Estimated by a model fitted to DFT

[ML-predicted r²SCAN+rVV10] Ccce AuSn4(010) on I41md TaP(001): work of separation = 2.98 J/m²
[ML-predicted r²SCAN+rVV10] Nb3Au(100) [Pm-3n] on LiPd(10-11) [P-6m2]: work of separation = 3 J/m²
[ML-predicted r²SCAN+rVV10] In(101) [I4/mmm] on Ti9Se2(010) [Pbam]: work of separation = 1.65 J/m²
[ML-predicted r²SCAN+rVV10] PdF4(010) [Fdd2] on Al2O3(100) [C2/m]: work of separation = 0.55 J/m²
[ML-predicted r²SCAN+rVV10] W(100) [Im-3m] on V3B4(001) [Immm]: work of separation = 5.14 J/m²
[ML-predicted r²SCAN+rVV10] ScRh3(100) [Pm-3m] on PtS(101) [P42/mmc] (remark: this method failed a lab check: work of separation): work of separation = 2.87 J/m²
[ML-predicted r²SCAN+rVV10] ZrGeTe4(010) [Cmc21] on Pb2O3(100) [P21/c]: work of separation = 0.42 J/m²
[ML-predicted r²SCAN+rVV10] Ta3Al2C(110) [P4132] on NbO(110) [Pm-3m]: work of separation = 3.24 J/m²